Crystal & Space group & Theory & Shear modulus of elasticity [GPa] \\
\hline
AgCuCrF6 & C2/c & ML-r²SCAN+U & 16 \\
BaAc$_{2}$Mn$_{2}$O$_{7}$ (barium actinium manganese oxide) & I4/mmm & ML-r²SCAN+U & 73 \\